Approximate values: calculated results with some random noise added.

Based on approximate r2SCAN, the partition energy E<sub>part</sub> (in In<sub>0.25</sub>Ga<sub>0.75</sub>N − in GaN) for manganese sitting on gallium or indium sites where the In<sub>0.25</sub>Ga<sub>0.75</sub>N layer meets the underlying GaN(0001) (incorporated dose: 2.85x10^14 at/cm2) (remark: a nearly equal site gives another shift) is estimated at about -0.18 eV.
Question: For Cu_i at the In<sub>0.25</sub>Ga<sub>0.75</sub>N/GaN(0001) heterointerface (incorporated dose: 2.85x10^14 at/cm2), what is the partition energy E<sub>part</sub> (in In<sub>0.25</sub>Ga<sub>0.75</sub>N − in GaN) in approximate HSE06? Answer: -0.53 eV.
Next is Be in place of Ga or In at the interface of In0.5Ga0.5P on GaAs(001) (1.56×10¹⁴ per cm²), where approximate HSE06 puts the partition energy E<sub>part</sub> (in In<sub>0.5</sub>Ga<sub>0.5</sub>P − in GaAs) at about 0.25 eV.
In approximate r2SCAN, the partition energy ΔE<sub>part</sub> (Si<sub>0.5</sub>Ge<sub>0.5</sub> − Ge) associated with Bi substituting for Ge or Si at the interface between Si<sub>0.5</sub>Ge<sub>0.5</sub> and the Ge(001) substrate (incorporated dose: 1.55x10^14 at/cm2) (remark: the alloy is an ordered stand-in) is about -0.09 eV.
Result for sulfur sitting on arsenic or phosphorus sites where the In<sub>0.5</sub>Ga<sub>0.5</sub>As layer meets the underlying InP(001) (incorporated dose: 1.43x10^14 at/cm2), approximate HSE06 level, partition energy E<sub>part</sub> (in In<sub>0.5</sub>Ga<sub>0.5</sub>As − in InP): 0.09 eV.
The partition energy ΔE<sub>part</sub> (Si<sub>0.5</sub>Ge<sub>0.5</sub> − Si) for a substitutional Sn impurity (Ge or Si site) at the Si<sub>0.5</sub>Ge<sub>0.5</sub>-on-Si(110) interface (incorporated dose: 1.19x10^14 at/cm2) (remark: the alloy is an ordered stand-in), according to approximate r2SCAN, is about 0.09 eV.
Within approximate HSE06, the partition energy E<sub>part</sub> (in Al<sub>0.5</sub>Ga<sub>0.5</sub>As − in GaAs) for Bi in place of As at the interface of Al0.5Ga0.5As on GaAs(001) (1.56×10¹⁴ per cm²) comes to about 0.0 eV.
